Estimates, from a fitted model

# ML-estimated θ_D [K]; ML-estimated thermal conductivity κ [W m⁻¹ K⁻¹]; ML-estimated formation enthalpy [eV/atom]
Cs0.98Rb0.02F | 170 0.80 -2.87
KPrMnO3 | 380 2.22 -2.66
Ca5In4As5 | 250 1.66 -0.83
TaSi2Co2 | 480 31.6 -0.54
Nb0.97Mo0.03 | 270 40.5 -0.03
DyV2Si2 | 430 20.1 -0.66
TaGePd | 270 7.2 -0.45
Pd0.61Se2Mo0.39 | 170 4.19 -0.39
RbP2S6 | 190 1.51 -0.58
Rh3As14 (Fddd) | 340 5.1 -0.28
SmAuB | 270 12.1 -0.61
ScCo6Ge6 | 490 17.5 -0.36
CsLiO | 200 1.39 -1.59
NdSmCu4 | 210 18.0 -0.23
Fe6Mo6C | 460 7.2 -0.04
YV2 | 230 9.3 0.04
Ba3Mg3As2F6 | 360 2.37 -3.00
Nb20.4Ru5.6Au0.1Ge3.9 | 410 13.1 -0.33
SrPt4Si12 | 300 11.6 -0.44
SrHf6 | 210 13.2 -0.01
orthorhombic YSe2.97S0.03 (Cmcm, No. 63) | 220 9.5 -1.36
FeRh3 | 430 48.4 -0.09
YNbHf | 210 14.2 -0.05
Lu2S2.9Te0.1 | 260 2.29 -2.24
rhombohedral AgInS1.61Se0.39 (R-3m, No. 166) | 210 0.56 -0.52
Ho2Ge2Sn (P42/mnm) | 260 11.9 -0.79
Zn(PO2)2 | 340 2.57 -2.02
NbSiNi | 480 11.1 -0.71
YBiSSeO | 220 1.31 -1.81
ZnCd2Hg2S5 (I-4m2) | 200 1.23 -0.57
Zn0.01Cd0.99SnAs2 | 230 5.9 -0.15
hexagonal SmRh6Sn4 (P-6m2, No. 187) | 300 14.5 -0.63